Surrogate-model predictions

{"compound": "α-quartz SiO2", "space_group": "P3221", "system": "nearest-neighbor pair of Lu in place of one Si atom and Ga replacing a Si atom", "method": "ML-predicted HSE06", "binding energy for E_F pinned at the conduction band's bottom [eV]": -1.18}
{"compound": "LaAlO3", "space_group": "R-3c", "system": "Fe on interstitial sites in the +3 charge state, rhombohedral", "method": "estimated r2SCAN", "migration barrier [eV]": 2.01}
{"compound": "TiO2", "system": "Re(i)^+3, anatase", "method": "estimated r2SCAN", "migration barrier [eV]": 1.82}
{"compound": "bixbyite Y2O3", "system": "Ag at an Y site paired with substitutional F on the O sublattice", "method": "ML-predicted HSE06", "binding energy with pair and constituents neutral [eV]": 4.68}
{"compound": "sphalerite ZnSe", "system": "nitrogen atom occupying a selenium site next to a Na_Zn substitution", "method": "ML-predicted HSE06", "binding energy (positive if they attract) (N_Se(-1) + Na_Zn(-1) → N_Se–Na_Zn(-2)) [eV]": -0.12}
{"compound": "zinc-blende GaSb", "system": "interstitial K atom and I at a site normally held by Sb side by side", "method": "ML-HSE06", "charge-conserving binding energy for I_Sb(0) + K_i(+1) → I_Sb–K_i(+1) [eV]": 0.21}
{"compound": "InGaZnO4", "space_group": "P2/m", "system": "Sn on the Ga sublattice adjacent to one Be atom in an interstitial position, an ordered alloy", "method": "ML-HSE06", "remark": "shallow levels aren't counted", "+3/+1 thermodynamic level (from VBM) [eV]": 2.8}
{"compound": "periclase (MgO)", "system": "substitutional P on the O sublattice paired with interstitial Cl", "method": "ML-HSE06", "binding energy (positive if they attract) (Fermi level at the valence band's top) [eV]": -0.38}